{"formula": "a-Co0.53Ta0.39B0.08", "xc": "ML-r²SCAN", "remark": "a learned potential made the glass", "ΔE_form [eV/atom]": -0.01}
{"formula": "amorphous Si34Te30Al27Fe9 oxide", "xc": "ML-r2SCAN+rVV10", "remark": "a learned potential made the glass", "ΔE_form [eV/atom]": -2.37}
{"formula": "amorphous Ti67Ag33 at 2.324 g/cm³", "xc": "ML-r2SCAN+rVV10", "remark": "a learned potential made the glass", "ΔE_form [eV/atom]": 0.23}
{"formula": "melt-quenched amorphous Al0.59Ta0.21Si0.2O1.81", "xc": "ML-r2SCAN+rVV10", "remark": "a learned potential made the glass", "ΔE_form [eV/atom]": -3.09}
{"formula": "amorphous In26Ge9Se65", "xc": "ML-r2SCAN+rVV10", "remark": "a learned potential made the glass", "ΔE_form [eV/atom]": -0.43}
{"formula": "melt-quenched amorphous Zn0.55Ga0.24Si0.13Ge0.08O1.33", "xc": "ML-r2SCAN+rVV10", "remark": "a learned potential made the glass", "ΔE_form [eV/atom]": -1.93}
{"formula": "melt-quenched amorphous Sn0.57Zr0.33In0.1O1.95", "xc": "ML-r2SCAN+rVV10", "remark": "a learned potential made the glass", "ΔE_form [eV/atom]": -2.38}
{"formula": "melt-quenched amorphous Se0.43Ge0.42S0.15", "xc": "ML-r2SCAN+rVV10", "remark": "a learned potential made the glass", "ΔE_form [eV/atom]": -0.18}